Values estimated by a neural network for real and hypothetical materials:

[ML-r2SCAN with HSE06 band edges] ordered AgGa0.5Al0.5S2 [I-4, tetragonal], point defect N(S), under the most favorable growth conditions for the defect (remark: further charges may be stable): defect formation enthalpy with the Fermi energy at midgap = 2.31 eV
[ML-r2SCAN+rVV10] bilayer NiS (remark: this method failed a lab check): work of adhesion (Wad) = 0.454 J/m2
[ML-r2SCAN+U] Ag2MnSc2O5 [C2/m, monoclinic]: predicted energy band gap = 1.80 eV
[ML-RPBE] Ba2Ir3O9 (10-11) [P-62c, hexagonal]: N adsorption energy (RPBE) = 0.91 eV
[ML-HSE06 with spin–orbit coupling] junction between ZnO and AlxGa1−xN (x = 0.6875) grown on GaN(0001) (remark: this method failed a lab check): hole barrier from the first layer into the second layer = 0.50 eV
[ML-DFT-HSE06] La3Y2HfAu3O11 [P-1, triclinic]: ε∞ = 4.48
[ML-DFT-r2SCAN] Tm5As3 [I4/mmm]: resistivity ρ at 300 K = 55 μΩ·cm
[ML-r2SCAN+rVV10] Li2Ce2NpS6 [P21/m, monoclinic]: effective mass of a hole (m*h) = 16.9 m_0
[ML-r2SCANh] Cs8In6Cr7O26 [P1, triclinic]: E_f = -1.99 eV atom⁻¹
[ML-r2SCAN+rVV10 with HSE06 band edges] Pm-3m ErMg(100) on Fd-3m Ge(100) (remark: this method failed a lab check; 4f levels left out): electron barrier height = 0.49 eV
[ML-r2SCAN+rVV10 with HSE06 band edges] film of Ag(110) on CaZrO3(010), coincidence cell 2 (remark: this method failed a lab check): electron barrier height = 2.03 eV
[ML-DFT-r2SCAN] ZnSe(001) covered by ErAs: γ_int = -0.25 J/m2
[ML-DFT-r2SCAN] amorphous Al19Co19Ni37P25 (remark: a learned potential made the glass): formation energy per atom (E_form) = -0.42 eV atom⁻¹
[ML-r2SCAN with HSE06 band edges] RbNbTlO3F [I4mm], Nb on O's site (remark: further charges may be stable): E(+1/0) - E_VBM = 2.31 eV
[an ML model of a learned potential] amorphous Ge35Sb4Te61: density ρ = 5.49 g/cc
[ML-r2SCAN+D3] amorphous Ge38Sb9Se53 (remark: a learned potential made the glass): formation energy per atom (ΔEf) = -0.13 eV atom⁻¹